Surrogate-model predictions for materials that may not exist (not first-principles results)

When SrIrAl₄ (No. 63) is calculated with ML-r2SCAN, the shear modulus G is 48.6 GPa.

When a (110)-oriented surface of LaSiAsP₂ (No. 33) is calculated with ML-r2SCAN, the E_vac − E_VBM is 4.35 eV.

When the Bi_Ca + Ca_Bi antisite pair in anti-Ruddlesden–Popper Ca₄Bi₂O (charge: 0) is calculated with ML-r2SCAN+rVV10, the ΔE for site exchange of a nearby atom pair is 7.30 eV.

We ran ML-r2SCAN on Sr₃ZnO₄ (No. 1) (T = 300 K) and found that its lattice thermal conductivity κ_pure of isotopically pure material is 2.26 W/(m·K).

We ran ML-HSE06 with spin–orbit coupling on InAs/GaP₁₋ₓSbₓ (x = 0.8125) (substrate: AlSb(001)) (remark: this method failed a lab check) and found that its CBM of GaP₀.₁₈₇₅Sb₀.₈₁₂₅ relative to InAs is 0.67 eV.

When BaCu₂SnSe₃S (No. 1) is calculated with ML-r2SCAN+rVV10 (remark: without LO-TO splitting), the top zone-centre optical mode is 333 cm^-1.

When cubic LuS(100)/cubic RbCl(100) is calculated with ML-r2SCAN+rVV10 with HSE06 band edges (remark: this method failed a lab check), the Schottky barrier height for electrons is 0.27 eV.

We ran ML-HSE06 on Zr₆Bi₃TeP₂ (No. 12) and found that its predicted bandgap energy is 0.00 eV.